Machine-learning estimates, not calculations

Task: estimate the ML-predicted HSE06 result for a single P atom replacing Si in the first coordination shell of one Bi atom in place of a host Si atom in 4H-SiC [P63mc].
Answer: binding energy when E_F lies at the valence band's top -0.39 eV